A fitted model's guesses for known or invented materials (not calculations)

[ML-r²SCAN] In₆La₅Ca (Cmmm): bulk modulus = 47.5 GPa
[ML-HSE06 on a learned potential's paths] NdCoTeO6 (P312), Nd migration by the vacancy mechanism, charge: 3, path: the easiest: migration barrier = 2.98 eV
[ML-r2SCAN+rVV10] Mo₁₆S₃₁(11-20) surface (R3m): surface energy = 1.86 J/m²
[ML-RPBE] Sn₂Sb₂Au₃(100) surface (C2/m): work function = 4.32 eV
[ML-r2SCAN and HSE06] Sn4Cu(SO4)2(OH)6 (P-1): electronic permittivity = 3.26
[ML-r²SCAN] W₃TiC₄ (Pm-3m) (remark: without LO-TO splitting): highest zone-center phonon frequency = 595 cm⁻¹
[ML-r²SCAN] Y₃Gd₅O₁₂ (C2): static dielectric constant = 13.6
[ML-r²SCAN] Zr₂ThSe₃(0001) surface (P-3m1): surface energy = 0.81 J/m²
[ML-r2SCAN with HSE06 band edges] ZnP₂O₆ (C2/c), Li in an interstitial position (Liᵢ), optimal growth conditions for forming the defect (remark: further charges may be stable): formation energy with Fermi level in mid gap = 0.50 eV
[ML-r²SCAN] Zn₅Sc₂Mg₃La₂Ca₃ (P2₁/m): mean linear thermal expansion at 300 K = 16.1 ppm/K
[ML-r2SCAN+rVV10] a-Si–P–W–O (11.9 at.% Si, 9 at.% P, 8.2 at.% W and 70.9 at.% O) (remark: a learned potential made the glass): Young's modulus = 46.7 GPa
[ML-r2SCAN+rVV10] Tm(10-10)/CuInS₂(103) junction (remark: this method failed a lab check): work of separation = 3.56 J/m²
[ML-r2SCAN+rVV10] Ca₄Y₅GeBiTe₇ (Imma): plasma frequency = 3.45 eV
[ML-r²SCAN] MgCu₂SiSe₄ (I-42m): shear modulus = 25.7 GPa
[ML-r²SCAN] ZnO(10-10) covered by Ti₃SiC₂: interface energy = -3.10 J/m²
[ML-r²SCAN] Mo host with Cl solute at T = 600 K: free energy of segregation to grain boundaries = -2.25 eV
[ML-r2SCAN+rVV10] In₆TeO₁₂(11-20) surface (R-3): surface energy = 1.48 J/m²
[ML-GW (G0W0 from HSE06)] ZnAg₂GeTe₄ (I-4): predicted band gap = 1.02 eV
[ML-r2SCAN with HSE06 band edges] ScIr on CdZnTe2(001) (remark: this method failed a lab check): electron barrier = 0.63 eV
[ML-r²SCAN] AlIr₅Ti₄(113) surface (P4/mmm): surface energy = 2.25 J/m²
[ML-r²SCAN] PdRu₅Fe₄ (P4/mmm): shear modulus = 102 GPa
[ML-r²SCAN] RuV₂Pd (Immm), neutral vacant Pd site (Va_{Pd}), Pd-rich chemical potentials: formation energy = 2.44 eV
[ML-r²SCAN] MnBaTeCl (P4/nmm), neutral vacant Cl site (VCl), Cl-rich chemical potentials: formation energy = 4.85 eV
[ML-r2SCAN+rVV10 with HSE06 band edges] In₂Sr₃P₄ (Pnnm), Sr antisite on the In site (SrIn), optimal growth conditions for forming the defect (remark: further charges may be stable): formation energy with Fermi level in mid gap = 1.34 eV